Machine-learning estimates, not calculations

ZrN [Fm-3m], Re substituting N and migrating via a N vacancy, rock-salt / ML-predicted r2SCAN / diffusion barrier 3.9 eV
4H-SiC, Nb_C bound to a nearest-neighbour C vacancy in charge state -1 / surrogate HSE06 / energy barrier for diffusion (excluding formation) 4.76 eV